# A fitted model's guesses for known or invented materials (not first-principles results)

an ML model of the study of a defect (r2SCAN, against HSE06's band edges) predicts that interstitial Cu in Ag3TaTe3Se in Pmn21 (remark: further charges may be stable) has a mid-gap defect formation energy in the most favourable chemical-potential limit of 1.15 eV. ML-r2SCAN and r2SCAN+rVV10 predicts that Sr2SnSb2 in Cmc2_1, orthorhombic has a high-frequency dielectric constant of 13.0.